Estimates, from a fitted model

For each compound: ML-estimated thermal conductivity [W m⁻¹ K⁻¹]; ML-estimated modulus of rigidity [gigapascals]
AlSe4Ta = 1.96 20.7
AsPb2ClO7 = 0.88 17.2
Ca3ScSe6B = 1.08 23.0
Nd5Si3N9 = 3.02 76
RhGd3O6 = 2.70 66
FeInNa2F8 (I4_1/a, No. 88) = 2.24 21.9
DyYb3S6 = 1.42 35.1
OsVSb = 10.7 56